Machine-learning estimates, not calculations

[ML-HSE06] hexagonal La2O3, Hf_La-Sc_La complex (remark: shallow levels aren't counted): CBM-referenced depth of ε(+2/+1) = 4.84 eV
[surrogate HSE06] 4H-SiC, interstitial Na adjacent to the I_Si substitutional defect (remark: shallow levels aren't counted): +2/+1 level below the conduction band minimum = 1.25 eV
[ML-estimated HSE06] theta-Al2O3, Hf occupying one Al site and Sr at a site normally held by Al on neighbouring sites (remark: shallow levels aren't counted): -1/-2 level below the conduction band minimum = 0.46 eV
[estimated HSE06] monoclinic HfO2 (P21/c), Mg_Hf-Na_i pair (remark: shallow levels aren't counted): depth of the +1/-1 level below the CBM = 4.7 eV
[ML-HSE06] beta-Ga2O3, Al replacing a Ga atom paired with a Be_i interstitial (remark: shallow levels aren't counted): ε(+2/0) measured down from the conduction band edge = 0.1 eV
[ML-predicted HSE06] zinc-blende InP, single Mn atom replacing In and one Li atom in an interstitial position on neighbouring sites (remark: shallow levels aren't counted): depth of the +1/0 level below the CBM = 1.16 eV
[ML-predicted HSE06] β-Si3N4, one I atom in place of a host N atom directly beside one Ta atom in place of a host Si atom (remark: shallow levels aren't counted): 0/-1 level below the conduction band minimum = 1.61 eV
[ML-predicted HSE06] alpha-quartz SiO₂ (P3₂21), complex of the vanadium interstitial and a Se substitutional on O (remark: shallow levels aren't counted): (+3/+2) charge transition level below the CBM = 7.64 eV
[ML-HSE06] bixbyite In2O3, Ca at an In site beside substitutional As on the In sublattice (remark: shallow levels aren't counted): transition level below conduction band (+2/+1) = 2.39 eV
[estimated HSE06] C (Fd-3m), interstitial K next to interstitial Li (remark: shallow levels aren't counted): depth of the +1/0 level below the CBM = 1.86 eV
[ML-estimated HSE06] rhombohedral LaAlO3, complex of calcium in place of one aluminum atom and interstitial hydrogen (remark: shallow levels aren't counted): +2/+1 transition level relative to the CBM (downward) = 4.98 eV
[surrogate HSE06] Hf0.5Zr0.5O2 in hafnia's polar orthorhombic form, with Hf and Zr in alternate (001) planes, Lu atom occupying a Zr site beside Ga in place of one Hf atom (remark: shallow levels aren't counted): +1/0 transition level relative to the CBM (downward) = 5 eV
[estimated HSE06] molybdenite (MoS2) (P63/mmc), Al on Mo's site next to interstitial Cr (remark: shallow levels aren't counted): CBM-referenced depth of ε(0/-1) = 0.91 eV
[ML-HSE06] wurtzite ZnO, fluorine substituting for oxygen paired with an extra, interstitial copper atom (remark: shallow levels aren't counted): transition level below conduction band (+3/+2) = 2.17 eV
[ML-predicted HSE06] cubic BN, nearest-neighbor pair of a fluorine atom at an interstitial site and an Y_B substitution (remark: shallow levels aren't counted): charge transition level (+1/0) below the conduction band minimum = 4.44 eV
[ML-HSE06] diamond cubic Si (Fd-3m), Se on Si's site next to interstitial Mn (remark: shallow levels aren't counted): depth of the +2/+1 level below the CBM = 0.96 eV